| Compound | Symmetry | System | Method | Remark | Result |
|---|---|---|---|---|---|
| Ba6Ga2O | P21/c, No. 14 | (001) surface | ML-r2SCAN meta-GGA | - | directionally averaged tensile surface stress 0.2 N/m |
| SnMo2F8 | Immm, No. 71 | - | ML-HSE06 hybrid DFT | - | n_max − n_min 0.07 |
| Sr3PdGa10 | Pmmm, No. 47 | - | ML-r2SCAN meta-GGA | - | unscreened Drude plasma frequency ħω_p 4.1 eV |
| melt-quenched amorphous 23.5Al2O3–48.1SiO2–18.5TiO2–9.9BaO (mol%) | - | - | ML-r2SCAN+rVV10 | a learned potential made the glass | mean bond length 1.90 Å |
| Fe6ScIr | P4/mmm, No. 123 | - | ML-r2SCAN meta-GGA | - | imaginary part of the interband dielectric function at 3 eV 15 |
| Ca5Rh2Ge2 | Cmce, No. 64 | - | ML-r2SCAN meta-GGA | - | spectral reflectance R(λ) at 550 nm 46 % |
| BaSr2Mg3H12 | Pbca, No. 61 | - | ML-r2SCAN and HSE06 | - | single-crystal elastic constant C44 29 GPa |
| K3Rb3Ga2B4H24 | R-3m | - | ML-r2SCAN with independent particles and HSE06's gap | - | V-number 41 |